Machine-learning estimates, not calculations

ML-predicted HSE06 run on h-BN in P63/mmc, As on B's site next to Ga on B's site finished: pairing energy (As_B (q = 0) + Ga_B (q = -2) -> (As_B–Ga_B) (q = -2), energy released on pairing) = 0.77 eV
surrogate HSE06 run on zinc-blende Si0.5Ge0.5 in F-43m, complex of Cu at an interstitial site and Lu on the Ge site, ordered alloy finished: pairing energy (Fermi level in the middle of the gap, energy released on pairing) = 0.72 eV
ML-estimated HSE06 run on wurtzite gallium mononitride in P6_3mc, complex of Y on the Ga site and C on the N site (remark: shallow levels aren't counted) finished: (0/-) thermodynamic transition level below the conduction band edge = 1.8 eV
surrogate HSE06 run on α-aluminum(III) oxide, complex of Cu at an interstitial site and F on the O site finished: pairing energy (F_O (q = +1) + Cu_i (q = +3) -> (F_O–Cu_i) (q = +4), energy released on pairing) = -1.16 eV
ML-estimated HSE06 run on zinc-blende indium monophosphide, complex of Si on the In site and B on the In site finished: pairing energy (Fermi level at the conduction band minimum, energy released on pairing) = -0.09 eV
ML-r2SCAN run on cubic diindium trioxide in Ia-3, migration of the P interstitial, bixbyite, -1 charge state finished: migration barrier = 1.7 eV
ML-estimated HSE06 run on HfZrO4 in Pc, I on O's site next to Sr on Hf's site, an ordered alloy finished: pairing energy (I_O (q = +1) + Sr_Hf (q = 0) -> (I_O–Sr_Hf) (q = +1), energy released on pairing) = 1.64 eV
ML-predicted HSE06 run on diamond cubic elemental silicon, complex of interstitial Si and F at an interstitial site finished: pairing energy (F_i (q = -1) + Si_i (q = 0) -> (F_i–Si_i) (q = -1), energy released on pairing) = 1.66 eV